rhombohedral GeTe(11-20)/MgAl2Se4(0001), lattice match 2
functional: ML-r2SCAN+rVV10 with HSE06 band edges
valence-band edge of GeTe above that of MgAl2Se4: 0.67 eV

TeO2(101)/Ca4Sb2O(001)
functional: ML-r2SCAN+rVV10 with HSE06 band edges
valence-band edge of TeO2 above that of Ca4Sb2O: -3.09 eV

RbYS2(0001)/Sr4As2O(001)
functional: ML-r2SCAN+rVV10 with HSE06 band edges
valence-band edge of RbYS2 above that of Sr4As2O: 0.56 eV

rhombohedral CuAlO2(11-20)/Bi2O2Te(112)
functional: ML-r2SCAN+rVV10 with HSE06 band edges
valence-band edge of CuAlO2 above that of Bi2O2Te: -0.76 eV

CdTe(100)/MgAl2O4(100)
functional: ML-r2SCAN+rVV10 with HSE06 band edges
valence-band edge of CdTe above that of MgAl2O4: 3.50 eV

Bi2O2S(021)/Ca4Sb2O(001)
functional: ML-r2SCAN+rVV10 with HSE06 band edges
valence-band edge of Bi2O2S above that of Ca4Sb2O: -1.84 eV

P41212 TeO2(101) on P6322 BaAl2O4(0001), fit 2
functional: ML-r2SCAN+rVV10 with HSE06 band edges
valence-band edge of TeO2 above that of BaAl2O4: 0.42 eV

SrIn2P2(10-10)/Bi2SiO5(110)
functional: ML-r2SCAN+rVV10 with HSE06 band edges
valence-band edge of SrIn2P2 above that of Bi2SiO5: 3.39 eV

CdSnAs2(110)/InNbO4(110), lattice match 2
functional: ML-r2SCAN+rVV10 with HSE06 band edges
valence-band edge of CdSnAs2 above that of InNbO4: 3.06 eV

P213 FeSi(100) on P-4m2 AlInAs2(100) [zincblende (110)], fit 2
functional: ML-r2SCAN+rVV10 with HSE06 band edges
valence-band edge of FeSi above that of AlInAs2: 0.04 eV

AgInTe2(001)/SrZrN2(10-14)
functional: ML-r2SCAN+rVV10 with HSE06 band edges
valence-band edge of AgInTe2 above that of SrZrN2: 0.17 eV

Ag2O3(110)/Bi2GeTe4(0001)
functional: ML-r2SCAN+rVV10 with HSE06 band edges
valence-band edge of Ag2O3 above that of Bi2GeTe4: -1.34 eV